Estimates, from a fitted model

Columns: ML-estimated heat of formation [eV/atom]; ML-estimated atomic volume [Å³]
Co2Se5Sr2 | -1.1 23.1
Cr8Li2Ni3S16 | -0.9 16.65
Ga4Gd6Ge6O23Ti | -2.7 13.39
Ni0.84Sb0.16 | -0.14 12.16
Hg0.15Mg0.85S | -1.5 19.44
CuO4Tm2 | -3.1 12.00
Ba3Pr4Te5O16 | -2.5 17.11
N8Sr3 | -0.33 15.62
InPd2W | -0.22 15.94
AlBaH5 | -0.39 12.15
Al3Zn7 | -0.07 15.65
SbZr | -0.9 23.9
H2Zn | 0.04 11.14
HoInSb2 | -0.65 27.4
CCe | -0.47 18.91
HfAl0.98Zn2.02 (space group Pm-3m) | -0.40 16.39
S2Y | -2.0 20.4
Cr2Br (space group Fddd) | -0.40 18.08
HfPt2Sn | -1.0 17.68
Li1.3In0.7 | -0.26 18.86
K1.4Li0.6O | -1.5 17.91
Ti0.84Si0.16O2 (space group P3_121) | -3.2 11.64
I6K2Ti | -1.2 39.6
Sb3Se2 | -0.17 27.7